Predictions of a model fitted to DFT (not first-principles results).

Calculations on orthorhombic Ra2SiO4 (space group Pnma) with ML-PBEsol+U yield an electronic dielectric constant of 3.59.
With ML-r2SCAN meta-GGA, we obtain for rhombohedral HfNb(NO4)3 (space group R3c) an effective mass (holes) of 13.6 m_0.
With ML-r2SCAN+rVV10, we obtain for orthorhombic MnAs2P2PtS14 (space group Cmc21) (evaluated at temperature T = 300 K) an isotopically pure κ_ph of 1.53 W/(m K).
With ML-r2SCAN+rVV10, we obtain for bilayer NbNi2Te3 (remark: this method failed a lab check) an energy per unit area required to separate the layers of 0.357 J/m2.